ML-DFT-r2SCAN predicts that Sc in dilute solid solution in tetragonal Sn (space group I4_1/amd) has a solution energy relative to the elemental solute of -0.6 eV. ML-DD-RSH-CAM predicts that a Rh self-interstitial in rhombohedral RhLuF6 (space group R-3) (remark: further charges may be stable) has a trap level Et − Ev (1−/0) of 6.8 eV. ML-DFT-r2SCAN predicts that the (101) face of orthorhombic InZn2Y (space group Pmma) has a workfunction of 3.9 eV. ML-DFT-PBEsol gives tetragonal Cd3Sc2 (space group I4/mmm) a modulus of rigidity of 32 GPa. ML-r²SCAN+rVV10 gives the (21-34) face of rhombohedral Ca3TeO6 (space group R-3) an E_vac − E_VBM of 4.6 eV. ML-r²SCAN+rVV10 predicts that amorphous Si0.42Sr0.43Al0.15O1.495 (remark: a learned potential made the glass) has an E of 67 GPa. ML-DFT-r2SCAN predicts that orthorhombic Sc2PN3 (space group Cmc2_1) has a high-frequency dielectric constant of 7.8. ML-HSE06 with spin–orbit coupling predicts that the Ge0.875Si0.125/Si0.40625Ge0.53125Sn0.0625 interface (substrate: Si0.875Ge0.125(001)) (remark: this method failed a lab check) has a barrier height for electrons going from the first layer to the second layer of -0.2 eV.